Surrogate-model predictions

FeAl6(111) (Cmcm)/Pt2Si(101) (I4/mmm) interface | ML-predicted r²SCAN+rVV10 | work of separation 2.9 J/m^2
Ta(100) (Im-3m)/V2C(111) (Pbcn) interface | ML-predicted r²SCAN+rVV10 | work of separation 4.8 J/m^2
Au(111) (Fm-3m)/Sr2ZnN2(110) (I4/mmm) interface | ML-predicted r²SCAN+rVV10 (remark: this method failed a lab check: work of separation) | work of separation 1.4 J/m^2
Y4C5(010) (Pbam)/LiPb(10-11) (R-3m) interface | ML-predicted r²SCAN+rVV10 | work of separation 1.5 J/m^2
GaSb(100) (F-43m)/GaAs(100) (F-43m) interface | ML-predicted r²SCAN+rVV10 | work of separation 1.1 J/m^2
Ce(001) on HfSiO4(101) (zircon structure) | ML-predicted r²SCAN+rVV10 (remark: this method failed a lab check: a work of adhesion's change between two substrates) | work of separation 1.9 J/m^2
Cs(110) (Im-3m)/CaAg(001) (Cmcm) interface | ML-predicted r²SCAN+rVV10 | work of separation 0.5 J/m^2
Ti2AlN(0001) (P6_3/mmc)/CaPtF6(01-12) (R-3) interface | ML-predicted r²SCAN+rVV10 (remark: this method failed a lab check: work of separation) | work of separation 6.6 J/m^2